{"formula": "La6AgW2O13Cl5", "sg": "P-1, #2", "case": "(010) facet", "xc": "ML-r2SCAN+rVV10", "surface energy [J/m2]": 0.71}
{"formula": "Te20H34N4O8", "sg": "P21", "xc": "ML-r2SCAN+rVV10", "estimated band gap [eV]": 0.00}
{"formula": "Cs4TiO4", "sg": "P-421c", "case": "(101) surface", "xc": "ML-DFT-r2SCAN", "surface energy [J/m2]": 0.22}
{"formula": "Ge(110) with a V2Ga5 overlayer", "xc": "ML-DFT-r2SCAN", "interface energy [J/m²]": 1.01}
{"formula": "VBO4", "sg": "I-4, #82", "case": "(110) facet", "xc": "ML-DFT-r2SCAN", "surface energy [J/m2]": 0.39}
{"formula": "non-crystalline Hf0.78Si0.22O1.19N0.54", "xc": "ML-r2SCAN+rVV10", "remark": "a learned potential made the glass", "density [g/cm³]": 8.41}
{"formula": "Gd3Lu9Bi4O24", "sg": "P-1, #2", "xc": "ML-r2SCAN, quasi-harmonic to first order", "mean linear thermal expansion at 300 K by r2SCAN [10⁻⁶/K]": 6.1}
{"formula": "Ta3C2N", "sg": "P6_3/mmc, #194", "case": "(0001) facet", "xc": "ML-DFT-PBEsol", "surface energy [J/m2]": 2.82}